Approximate values from a learned model for possibly hypothetical materials.

With ML-r2SCAN, we obtain for Au3P11 (Cm) a directionally averaged lattice thermal conductivity κl at 300 K for a monoisotopic composition (Peierls–Boltzmann equation, r2SCAN) of 0.86 W/mK.
With ML-r2SCAN+rVV10, we obtain for amorphous Sb26Ge10Se36Lu28 (remark: a learned potential made the glass) a mass density of 7.36 g/cm3.
With ML-r2SCAN, we obtain for MgAs2O2(PO4)2 (P1, no. 1) a shear modulus of 34.0 GPa.
With ML-HSE06, we obtain for Y2OTe2 (P2_1/c, no. 14) a predicted E_gap of 2.04 eV.
Calculations on Fe2PdF6 (P4_2/mnm, no. 136) with ML-HSE06 yield a predicted E_gap of 2.01 eV.
Calculations on CrRh6Pt (P-3, no. 147) with ML-r2SCAN yield a predicted E_gap of 0.00 eV.
Calculations on interstitial Sb in ScSbTe3 (R3m) (in the growth that favours it most) with ML-r2SCAN+rVV10 with HSE06 band edges (remark: further charges may be stable) yield a formation energy (EF = Eg/2) of 2.15 eV.
With ML-r2SCAN, we obtain for the Co3Ru/ZrO2 interface (remark: a learned potential made the glass) an unrelaxed W_sep of 2.03 J/m².